Calculated results with some random noise added

Within approximate HSE06, a nearest-neighbor pair of an extra, interstitial Cu atom and Sr in place of one Hf atom in m-HfO2 is found to have a location of ε(+2/+1) above the valence band edge of 0.06 eV.